{"compound": "TaPt2 on AlGaN2(000-1)", "method": "ML-DFT (r2SCAN)", "interface energy [J/m²]": 2.2}
{"compound": "GaP (001) covered by α-FeSi2", "method": "ML-DFT (r2SCAN)", "interface energy [J/m²]": 1.7}
{"compound": "ZnS (110) covered by Mo3Si", "method": "ML-DFT (r2SCAN)", "interface energy [J/m²]": 1.6}
{"compound": "BP (110) covered by PtGe", "method": "ML-DFT (r2SCAN)", "interface energy [J/m²]": 1.5}
{"compound": "GaN (000-1) covered by Pd2Ge", "method": "ML-DFT (r2SCAN)", "interface energy [J/m²]": 1.8}
{"compound": "In on N-terminated diamond(110)", "method": "ML-DFT (r2SCAN)", "interface energy [J/m²]": 4.9}
{"compound": "AlN (000-1) covered by Hf", "method": "ML-DFT (r2SCAN)", "interface energy [J/m²]": 0.3}
{"compound": "Ni2Ge on GaN(10-10)", "method": "ML-DFT (r2SCAN)", "interface energy [J/m²]": 1.7}
{"compound": "AlN (0001) covered by V3Ge", "method": "ML-DFT (r2SCAN)", "interface energy [J/m²]": 2.4}
{"compound": "Tb on 4H-SiC(0001)", "method": "ML-DFT (r2SCAN)", "interface energy [J/m²]": 0.7}
{"compound": "AlGaAs2 (001) covered by HfIr3", "method": "ML-DFT (r2SCAN)", "interface energy [J/m²]": 0.7}
{"compound": "GaN (10-10) covered by LaNi3", "method": "ML-DFT (r2SCAN)", "interface energy [J/m²]": 0.4}
{"compound": "Si (111) covered by TiAl2, with interfacial Pt", "method": "ML-DFT (r2SCAN)", "interface energy [J/m²]": 0.3}
{"compound": "GaN (0001) covered by NbNi3", "method": "ML-DFT (r2SCAN)", "interface energy [J/m²]": 1.9}
{"compound": "SiGe (110) covered by LaNi3", "method": "ML-DFT (r2SCAN)", "interface energy [J/m²]": -0.9}
{"compound": "CdZnTe2 (110) covered by PdSn", "method": "ML-DFT (r2SCAN)", "interface energy [J/m²]": 0.8}